A fitted model's guesses for possibly hypothetical materials (not first-principles results):

Q: What does ML-r2SCAN with HSE06 band edges give for Lu/3C-SiC(110) (remark: this method failed a lab check)?
A: The electron barrier is 0.7 eV.